Output of a DFT surrogate for materials that may not exist:

Calculations on interstitial Mg in Ca5MgS6 in C2/m with ML-r2SCAN+rVV10 with HSE06 band edges (remark: further charges may be stable) yield a transition level above valence band (+1/0) of 3.40 eV.
Calculations on TlAgVCl6 in C2, no. 5 with ML-r2SCAN+U+rVV10 yield a hole mass of 2.16 m_e.
Calculations on amorphous Ba0.7Tm0.3O1.15 on Si with ML-r2SCAN with hybrid band edges (remark: a learned potential made the glass; this method failed a lab check; 4f levels left out) yield an electron barrier of 1.04 eV.
Calculations on Mn2AlP in Fm-3m, no. 225 with ML-GGA-PBEsol yield a predicted band gap of 0.00 eV.
Calculations on the KVHSe2O7(100) surface in P21/m, no. 11 (from the bulk band edges) with ML-r2SCAN+U yield an ionization potential of 5.47 eV.
Calculations on Bi3B5CO10 in C2, no. 5 with ML-r²SCAN yield a mean electron mass of 0.81 electron masses.
Calculations on CaGa2O4 in P63, no. 173 with ML-r2SCANh yield an electronic permittivity of 3.04.
Calculations on TiCr2Po4 in C2/m, no. 12 with ML-r²SCAN yield a predicted band gap of 0.00 eV.